Formula	Method	Remark	Predicted gap with tail states [eV]
melt-quenched amorphous SiAlON (29 at.% Si, 9.7 at.% Al, 38.6 at.% O and 22.7 at.% N)	ML-hybrid DFT (HSE06)	a learned potential made the glass	4.66